Surrogate-model predictions

* P4/mbm Mo3B2(100) on Pm-3m FeNi3(100): ML-predicted r2SCAN+rVV10 work of separation 4.89 J m-2